Machine-learning estimates, not calculations

fcc Pt(110)/cubic Nb3Sn(110)
functional: estimated r2SCAN+rVV10
work of separation per unit area: 6.23 J/m2